Formula & Symmetry & Case & Functional & Remark & Result \\
\hline
Ga₄MgCa₄S₁₁ (010) & Cc, monoclinic & - & ML-DFT-r2SCAN & - & ionization potential (IP) 5.8 eV \\
monoclinic HfSe₃ (001)/cubic Rh (111) & - & - & ML-r2SCAN+rVV10 & this method failed a lab check & work of interfacial separation 1.7 J/m2 \\
Cu2GaAlSe2S2 & C2 & Sb on Se's site & ML-DFT-HSE06 & further charges may be stable & ε(0/1−) − E_v 1.0 eV \\
N2In2SeS3 & C2 & N on In's site, in the growth that favours it most & ML-r2SCAN with HSE06 band edges & further charges may be stable & defect formation energy E^f for a mid-gap Fermi level 2.9 eV \\
Sr₃BaF₈ & Pm3̄m, cubic & vanadium substituting for Sr & ML-DD-RSH-CAM & further charges may be stable & ε(0/1−) − E_v 9.3 eV \\
K₂PNbS₄ (112̄0) & P6̄m2, hexagonal & - & ML-r2SCAN+rVV10 & - & ionization potential (IP) 3.4 eV \\
Ta₈Ga₁₈BRh₆C₃ & Imm2, orthorhombic & - & ML-DFT-r2SCAN & - & shear modulus 92 GPa \\
PbSr₃O₄ (112̄6) & R3m, rhombohedral & from the bulk band edges & ML-DFT-r2SCAN & - & ionization potential (IP) 3.5 eV \\
Zn2SeS & P3m1 & interstitial H, in the growth that favours it most & ML-r2SCAN with HSE06 band edges & further charges may be stable & defect formation energy E^f for a mid-gap Fermi level 2.1 eV \\
Hf₂TeO₆ (101̄) & P2₁, monoclinic & from the bulk band edges & ML-DFT-r2SCAN & - & ionization potential (IP) 6.2 eV \\
amorphous tin hafnium indium oxide (Hf/(Sn+Hf+In) = 0.24, In/(Sn+Hf+In) = 0.18) & - & - & ML-r2SCAN+rVV10 & a learned potential made the glass & ΔE_form -2.2 eV atom⁻¹ \\
2L-MgBr₂ (SG 164) & - & - & ML-r2SCAN+rVV10 & this method failed a lab check & interlayer separation energy 0.17 J/m2 \\
Ga₄MnCdS₈ & C2, monoclinic & - & ML-DFT-r2SCAN & - & CBM effective mass 0.3 m_e \\
AuZr₂N & Cmcm, orthorhombic & - & ML-DFT-r2SCAN & - & ħω_p 3.3 eV \\
Ga4SnSb2Te & I-42m & interstitial H & an ML model of the study of a defect (r2SCAN+rVV10, against HSE06's band edges) & further charges may be stable & defect formation energy at mid-gap under the most favorable growth conditions 1.8 eV \\
La4Al4Si4O19 & C2/m & - & ML-GW (G0W0@HSE06) & - & predicted energy gap 4.3 eV \\
a-Si₀.₈La₀.₂O₁.₉ deposited on GaN & - & - & ML-r2SCAN with hybrid band edges & a learned potential made the glass; this method failed a lab check & conduction band offset (Si₀.₈La₀.₂O₁.₉ minus GaN) 3.6 eV \\
MoPd4Pt4 & I4/mmm & (110) surface & ML-DFT-r2SCAN & - & vacuum work function 5.1 eV \\
amorphous Y-Sn-Si (37 at.% Sn and 12 at.% Si, balance Y) & - & - & ML-r2SCAN+rVV10 & a learned potential made the glass & material density 5.5 g/cm^3 \\
Y₂O₃ (110) with a Ni (111) overlayer & - & - & ML-r2SCAN+rVV10 with HSE06 band edges & - & n-type SBH 2.5 eV \\
Nd₂O₂S & P6₃/mmc, hexagonal & - & ML-GW (G0W0@r2SCAN) & 4f levels left out & predicted energy gap 4.4 eV \\
Ag2InO4 & Pca21 & (120) surface & ML-DFT-r2SCAN & - & ionization potential (IP) 6.0 eV \\
amorphous Na48Mo30Si22 oxide & - & - & ML-r2SCAN with HSE06's shift & a learned potential made the glass; this method failed a lab check & predicted optical band gap (Tauc) 4.4 eV \\
VRh₃ contact to CdS (0001) & - & - & ML-r2SCAN with HSE06 band edges & this method failed a lab check & n-type SBH 0.0 eV \\